Surrogate-model predictions

C2/m Ni3Sn4(20-1) on Pmn21 Ag3PSe4(010); estimated r2SCAN+rVV10 (remark: this method failed a lab check: work of separation); work of separation: 1.36 J m⁻²
RhSi (110) (P2_13)/Ti3AlN (110) (Pm-3m) junction; estimated r2SCAN+rVV10; work of separation: 4.41 J m⁻²
Ag2F (01-11) (P-3m1)/CuInTe2 (110) (I-42d) junction; estimated r2SCAN+rVV10 (remark: this method failed a lab check: work of separation); work of separation: 0.94 J m⁻²
Pm-3m ZrIr3(100) on Fd-3m SrPd2(100); estimated r2SCAN+rVV10; work of separation: 3.53 J m⁻²
Ag (111) (Fm-3m)/Li2Se (111) (Fm-3m) junction; estimated r2SCAN+rVV10 (remark: this method failed a lab check: work of separation); work of separation: 0.57 J m⁻²
Mo (110) (Im-3m)/SnS2 (0001) (P-3m1) junction; estimated r2SCAN+rVV10 (remark: this method failed a lab check: work of separation); work of separation: 3 J m⁻²
MoS2 (0001) (P6_3/mmc)/NiF2 (101) (P4_2/mnm) junction; estimated r2SCAN+rVV10; work of separation: 0.31 J m⁻²
V3B2 (201) (P4/mbm)/RuAl (110) (Pm-3m) junction; estimated r2SCAN+rVV10; work of separation: 5.64 J m⁻²
ZrTe5 (010) (Cmcm)/MgAu (111) (Pm-3m) junction; estimated r2SCAN+rVV10; work of separation: 0.84 J m⁻²
La (0001) (P6_3/mmc)/CaCrO4 (100) (I4_1/amd) junction; estimated r2SCAN+rVV10 (remark: this method failed a lab check: work of separation); work of separation: 2.57 J m⁻²
CuAu (001) (P4/mmm)/HfSiO4 (110) (I4_1/amd) junction; estimated r2SCAN+rVV10 (remark: this method failed a lab check: work of separation); work of separation: 1.18 J m⁻²
Ir(001) on Mo2C(110) (ζ-Fe2N structure); estimated r2SCAN+rVV10 (remark: this method has passed no lab check, and failed one on pairs that react); work of separation: 5.4 J m⁻²
DyH2 (111) (Fm-3m)/Te (10-10) (P3_121) junction; estimated r2SCAN+rVV10 (remark: this method failed a lab check: work of separation); work of separation: 1.18 J m⁻²
I4/mcm Cr5B3(101) on Fm-3m Co2FeAl(100); estimated r2SCAN+rVV10; work of separation: 5 J m⁻²
P63/mcm Y5Si3(0001) on R-3m RbPrSe2(0001); estimated r2SCAN+rVV10 (remark: this method failed a lab check: work of separation); work of separation: 0.76 J m⁻²
VP (10-10) (P6_3/mmc)/Na2PtO2 (010) (Immm) junction; estimated r2SCAN+rVV10 (remark: this method failed a lab check: work of separation); work of separation: 0.97 J m⁻²
TiAl3 (101) (I4/mmm)/InSbS3 (001) (Pnma) junction; estimated r2SCAN+rVV10 (remark: this method failed a lab check: work of separation); work of separation: 2.43 J m⁻²
SrSnO3 (001) covered by Sr (001); estimated r2SCAN+rVV10 (remark: this method failed a lab check: a work of adhesion's change between two substrates); work of separation: 2.4 J m⁻²
TiSi2 (021) (Cmcm)/TbHg (100) (Pm-3m) junction; estimated r2SCAN+rVV10; work of separation: 3.06 J m⁻²
BaSi2O5 (100) (Pnma)/ZnS (0001)A (P6_3mc) [4H polytype] junction; estimated r2SCAN+rVV10; work of separation: 0.23 J m⁻²
P63/mmc GaSe(0001) on I41/amd SrCu2O2(100); estimated r2SCAN+rVV10; work of separation: 0.51 J m⁻²
BaWO4 (101) covered by Ta (110); estimated r2SCAN+rVV10 (remark: this method failed a lab check: a work of adhesion's change between two substrates); work of separation: 0.87 J m⁻²
LaBi (100) (Fm-3m)/MgTa2O6 (100) (P4_2/mnm) junction; estimated r2SCAN+rVV10 (remark: this method failed a lab check: work of separation); work of separation: 1.06 J m⁻²
P4/mmm CuAu(101) on I41/amd Sn(110); estimated r2SCAN+rVV10; work of separation: 1.87 J m⁻²
Ta(110) on Si-ended La2SiO5(010) (X1 oxyorthosilicate structure); estimated r2SCAN+rVV10 (remark: this method failed a lab check: a work of adhesion's change between two substrates); work of separation: 1.38 J m⁻²
R-3 CaSnO3(10-14) on F-43m Li2AgSb(110); estimated r2SCAN+rVV10; work of separation: 0.98 J m⁻²
P4/mmm NbRu(110) on I4/mcm W5Si3(101); estimated r2SCAN+rVV10; work of separation: 4.67 J m⁻²
I4/mcm BaTe2(112) on R-3m RbPrSe2(10-11); estimated r2SCAN+rVV10; work of separation: 0.45 J m⁻²
SrAg5 (0001) (P6/mmm)/TmAu (111) (Pm-3m) junction; estimated r2SCAN+rVV10; work of separation: 2.12 J m⁻²
Pnma PtSi(100) on P4/mmm CuAu(110); estimated r2SCAN+rVV10; work of separation: 2.73 J m⁻²
HfO2 (10-1) (P2_1/c)/ZrSe2 (0001) (P-3m1) junction; estimated r2SCAN+rVV10; work of separation: 0.38 J m⁻²
Nb2AlC (0001) (P6_3/mmc)/Pd (111) (Fm-3m) junction; estimated r2SCAN+rVV10; work of separation: 5.51 J m⁻²